Approximate values from a learned model for possibly hypothetical materials (not first-principles results)

1. ErZn12/Si(001), with La segregation: ML-r²SCAN with HSE06 band edges (remark: this method failed a lab check; 4f levels left out) p-SBH 0.87 eV
2. monoclinic YbMg6In2SbPd5Pt in Pm: ML-r²SCAN ħω_p (max) 4.57 eV
3. monoclinic Ba4TeSeO2 in P2/m: ML-r²SCAN and r²SCAN+rVV10 electronic polarizability volume 31.9 Å³ per formula unit
4. PbI2(0001)/Y6WO12(10-11), fit 2: ML-r²SCAN+rVV10 d_min (film–substrate) 2.61 Å
5. monoclinic BiVSbO6 in C2/c: ML-HSE06 refraction index 2.27
6. tetragonal Ca2Ag5Ni2 in P4/mmm: ML-r²SCAN volume-normalised absorption cross-section of a small spherical particle in water over 400–700 nm 23.8 μm²/μm³
7. Ir5RhAl4 in P4/mmm: ML-r²SCAN cell volume per atom 13.5 Å^3/atom
8. cubic Ta13V2MoRh8 in Pm-3: ML-r²SCAN visible light transmission (VLT) through a 10 nm film 12.6 %
9. monoclinic C9H13NO2Cr in P21: ML-r²SCAN Eg (r2SCAN, no SOC) 3.30 eV
10. tetragonal Ba2Pt4CaSb3 in P-4m2: ML-r²SCAN+rVV10 Re εr at 633 nm wavelength 1.4
11. MgMnO2 in P4/mmm: ML-r²SCAN+U hole effective mass along the c axis 2.40 m0
12. Zr12Co3SiAg3Pd3 in P-4m2: ML-r²SCAN electronic density of states N(EF) with SO coupling 0.78 per eV per atom
13. La3Zn3Sn2SbO14 in P321: ML-r²SCAN C12 105 GPa
14. Zr10Sc6Al2Ag3Pt3 in P-62m: ML-r²SCAN imaginary part of the dielectric constant due to interband transitions at 2 eV 20.9
15. LaAu2ZnSn in P4/nmm, (001) surface: ML-r²SCAN mean of the two principal surface stresses (tension positive) 0.45 N/m
16. tetragonal copper aluminium diselenide (CuAlSe2) in P-4m2, V_{Cu} defect: ML-HSE06 (remark: further charges may be stable) (0/-1) acceptor level below the conduction band 1.87 eV
17. orthorhombic Mo3Cr2IrLu4 in Amm2: ML-r²SCAN Poisson's coefficient ν 0.302
18. orthorhombic Ti2Si in Fddd: ML-r²SCAN ħω_p (max) 3.42 eV
19. monoclinic PdPt3B2 in Pm: ML-r²SCAN volume-normalised absorption cross-section of a small spherical particle in water over 400–700 nm 14.0 μm²/μm³
20. RhPd2S4 in Imma: ML-r²SCAN ρ × λ (worst axis) 25.8 ×10⁻¹⁶ Ω m²
21. monoclinic La3PO3 in C2/m: ML-r²SCAN shifted to the HSE06 gap ideal PCE at 0.5 μm absorber thickness (direct transitions only) 22.5 %
22. Sn2AuSb in R-3m: ML-HSE06 bandgap calculated with spin–orbit coupling (SOC) 0.00 eV
23. monoclinic Li8LaTl2Cu3Os2O18 in C2: ML-r²SCAN spin-orbit-corrected cohesive energy E_coh 4.46 eV per atom
24. tetragonal Ca2Ni3ZnSb4 in P-4m2: ML-r²SCAN imaginary part of the dielectric constant due to interband transitions at 0.5 eV 54